Machine-learning estimates, not calculations

Crystal, Theory, Remark, Work of separation [J/m²]
HfGeO4(001) [I41/a]/ZrO2(110) [Pca21] interface, ML-r²SCAN+rVV10, -, 2.09
Fd-3m LaMg2(111) on P6/mmm YSi2(10-11), ML-r²SCAN+rVV10, -, 1.96
Fm-3m LaMg3(100) on Fm-3m Au(100), ML-r²SCAN+rVV10, -, 3.01
P4132 Nb3Al2C(110) on P63/mmc Co(10-10), ML-r²SCAN+rVV10, -, 3.63
Fm-3m TaN(100) on P4/nmm TmOI(001), ML-r²SCAN+rVV10, this method failed a lab check: work of separation, 0.65
TiSi2(111) [Fddd]/TiSi(210) [Pnma] interface, ML-r²SCAN+rVV10, -, 2.71
Ni3Sn4(001) [C2/m]/AlB2(10-12) [P6/mmm] interface, ML-r²SCAN+rVV10, -, 2.21
ZnS(10-10) [P63mc]/SrNb2O6(011) [P21/c] interface, ML-r²SCAN+rVV10, -, 0.78
P-3m1 SnS2(0001) on R-3m AgScO2(01-12), ML-r²SCAN+rVV10, -, 0.46
Ti2AlN(0001) [P63/mmc]/ZrB2(10-11) [P6/mmm] interface, ML-r²SCAN+rVV10, -, 4.14
Pm-3m Ca3PN(110) on Im-3 IrSb3(110), ML-r²SCAN+rVV10, -, 1.67
Cu(100) [Fm-3m]/LaCuOS(001) [P4/nmm] interface, ML-r²SCAN+rVV10, this method failed a lab check: work of separation, 1.89
P42/n Zr3Si(100) on Pm-3m LuMg(110), ML-r²SCAN+rVV10, -, 2.69
Fe3Si(111) [Fm-3m]/Fe(110) [Im-3m] interface, ML-r²SCAN+rVV10, -, 4.42
YF3(001) (β-YF3 structure)/CoAl(110) interface, ML-r²SCAN+rVV10, this method failed a lab check: a work of adhesion's change between two substrates, 0.67
CaTiO3(001) (orthorhombic perovskite structure)/Pt(001) interface, ML-r²SCAN+rVV10, this method failed a lab check: a work of adhesion's change between two substrates, 1.29